# Learned estimates of DFT results for real and hypothetical materials

Crystal & Space group & System & Method & Remark & Result \\
\hline
PbNi$_{4}$Co$_{2}$Se$_{9}$ & R3 & - & ML-r2SCAN meta-GGA & - & shear modulus of elasticity 41.8 GPa \\
PdCd$_{2}$N & R$\bar{3}$m & - & ML-r2SCAN meta-GGA & - & unscreened plasma frequency 4.53 eV \\
ZrGa2 on InP(110) & - & - & ML-r2SCAN meta-GGA & - & interfacial energy 0.63 J/m^2 \\
Ni$_{2}$Pu & Fd$\bar{3}$m & (100) surface plane & ML-DFT (PBEsol) & - & surface energy per unit area 1.84 J/m^2 \\
I41/amd WB(001) on P3221 CaIr2P2(10-10) & - & - & ML-r²SCAN+rVV10 with HSE06 band edges & this method failed a lab check & n-type Schottky barrier height 0.41 eV \\
film of tetragonal Zr$_{3}$GeO$_{8}$(001) on cubic Cu$_{2}$O(110) & - & - & ML-r²SCAN+rVV10 with HSE06 band edges & - & valence band offset E$_{v}$(film) − E$_{v}$(substrate) -3.43 eV \\
P4/mmm NbIr(101) on Pn-3m SiC2N4(100) & - & - & ML-r²SCAN+rVV10 with HSE06 band edges & this method failed a lab check & n-type Schottky barrier height 2.96 eV \\
PtPd$_{2}$CuGa$_{2}$Sc$_{8}$ & Cc & - & ML-r2SCAN meta-GGA & - & bulk modulus B$_{0}$ 93 GPa \\
V$_{2}$Be$_{4}$NdLaO$_{12}$ & Pm & - & ML-r²SCAN+U & - & ε$_{inf}$ 4.27 \\
Cd0.3125Mg0.6875S0.625Te0.375/Hg0.5625Zn0.4375Se on GaAs(001) & - & - & ML-HSE06 with spin–orbit coupling & this method failed a lab check & conduction band offset E$_{c}$(second layer) − E$_{c}$(first layer) -1.30 eV \\
ordered Cs$_{0.75}$K$_{0.25}$As$_{7}$ & Cmm2 & - & ML-r²SCAN+rVV10 & - & hole mass 1.78 m_0 \\
Zr$_{8}$La$_{2}$Ba$_{7}$O$_{26}$ & P1 & - & ML-r2SCAN meta-GGA & - & shear modulus of elasticity 83 GPa \\
film of cubic SrCl$_{2}$(110) on tetragonal LaSF(001) & - & - & ML-r²SCAN+rVV10 with HSE06 band edges & - & valence band offset E$_{v}$(film) − E$_{v}$(substrate) -1.18 eV \\
SrNi6P2 & P4/mmm & - & ML-r2SCAN meta-GGA & - & bulk modulus B$_{0}$ 110 GPa \\
Mo$_{3}$TiZrHf & P$\bar{6}$m2 & - & ML-r2SCAN meta-GGA & - & bulk modulus B$_{0}$ 172 GPa \\
Ag2SnTeSe2 & Cmc21 & V on Sn's site & ML-r²SCAN+rVV10 with HSE06 band edges & further charges may be stable & (+/0) defect level above the top of the valence band 0.10 eV \\
NdPS$_{4}$ & I4$_{1}$/acd & S antisite on the Nd site (S$_{Nd}$) & ML-HSE06 hybrid DFT & further charges may be stable; 4f levels left out & acceptor ionization energy (0/-) 1.26 eV \\
Cu$_{2}$Zr$_{5}$Ta & I4/mmm & - & ML-r2SCAN meta-GGA & - & formation energy 0.01 eV/atom \\
TiCs$_{2}$P$_{2}$ & Ibam & (100) surface plane & an ML model of the study of adsorption in HSE06+D4 (starting from r²SCAN's structures) & - & HSE06+D4 adsorption energy of hydrogen 0.19 eV \\
tetragonal ZrSiSe(001) on hexagonal Ta$_{2}$AlC(0001) & - & - & ML-r²SCAN+rVV10 & this method failed a lab check & work of separation (WoS) 2.41 J/m^2 \\
Ca3AlGaGe & C2 & (001) surface & ML-r2SCAN meta-GGA & - & surface energy per unit area 0.63 J/m^2 \\
Sn$_{4}$Ti$_{9}$C$_{6}$ & R$\bar{3}$m & (0001) surface plane & ML-r²SCAN+rVV10 & - & work function φ 5.10 eV \\
carbon & P6$_{3}$/mmc & single nickel impurity atom & ML-r²SCAN+rVV10 & - & E$_{sol}$ relative to the pure solute element 5.54 eV \\
Ta & Im-3m & dilute S solute & ML-r2SCAN meta-GGA & - & E$_{sol}$ relative to the pure solute element -0.08 eV \\
VBiTeSe$_{6}$ & P2$_{1}$2$_{1}$2 & - & ML-r2SCAN meta-GGA & - & r2SCAN-calculated ε$_{inf}$ 12.9 \\
GaAs(001)/Pd$_{5}$In$_{3}$ interface & - & - & ML-r²SCAN with HSE06 band edges & this method failed a lab check & n-type Schottky barrier height 0.71 eV \\
InKO$_{2}$ & R3 & temperature: 300 & ML-r²SCAN+rVV10 & - & Tr(κ$_{L}$)/3 of the isotopically pure material at room temperature (BTE, r2SCAN functional) 2.38 W/m·K \\
Ba2Y2CoW2O12 & R-3m & - & ML-r²SCAN+U & - & CBM effective mass 1.96 m_0 \\
GdReB4 & Pbam & (201) surface & ML-r2SCAN meta-GGA & - & surface energy per unit area 2.45 J/m^2 \\
interface between a-Si$_{0.7}$P$_{0.3}$O$_{2.15}$ and 4H-SiC & - & - & ML-r²SCAN with hybrid band edges & a learned potential made the glass; this method failed a lab check & conduction band offset E$_{c}$(insulator) − E$_{c}$(semiconductor) 3.78 eV \\
I4/mcm CoSn2(101) on P-3m1 AgScSe2(10-10) & - & - & ML-r²SCAN+rVV10 with HSE06 band edges & this method failed a lab check & n-type Schottky barrier height 0.64 eV \\
AlGaBaTe$_{4}$ & P$\bar{4}$2m & 300 K & ML-r²SCAN+rVV10 & - & lattice thermal conductivity without isotope scattering 2.05 W/m·K \\